Values estimated by a neural network

ML-r2SCAN run on Al3La12Y [P4/mmm] finished: volume-normalized absorption cross section of a small nanosphere in water (400–700 nm) = 14.8 μm²/μm³
ML-r2SCAN shifted to the HSE06 gap run on KS3SbSr [P4/n] finished: RI (long-wavelength limit) = 2.23